Machine-learning estimates, not calculations

We ran ML-estimated r2SCAN+rVV10 on the ZrH2(112) [I4/mmm]/PbTiO3(110) [Pm-3m] interface (remark: this method failed a lab check: work of separation) and found that its interfacial work of separation is 2.36 J/m2.
We ran ML-estimated r2SCAN+rVV10 on the HfTe2(0001) [P-3m1]/Mo3Ga(110) [Pm-3n] interface and found that its interfacial work of separation is 1.86 J/m2.
When Pca21 HfO2(100) on Fm-3m LiI(110) is calculated with ML-estimated r2SCAN+rVV10, the interfacial work of separation is 0.7 J/m2.
We ran ML-estimated r2SCAN+rVV10 on the YN(100) [Fm-3m]/HoN(100) [Fm-3m] interface and found that its interfacial work of separation is 2.61 J/m2.